Estimates, from a fitted model

For each compound: ML-estimated volume per atom [Å³ per atom]; ML-estimated bulk modulus K [GPa]; ML-estimated T_m [K]
NaEuSiS4 23.1, 35.8, 1200
Ca2CdGe2 24.0, 53, 1300
TeRhSe6Bi 25.1, 40.1, 900
Zr0.95Ti0.05S2.92 20.5, 45.9, 1500
SiSbBr 30.7, 19.5, 710
CsSe5Cu3Mo2 23.3, 30.6, 1200
BGa3 15.33, 85, 620
CeAs2H2O6 13.51, 44.3, 940